{"compound": "diindium pentatelluride (In2Te5)", "space_group": "No. 9", "method": "ML-r²SCAN+rVV10", "vibrational contribution to the free energy at 100 K [meV per atom]": 7.3}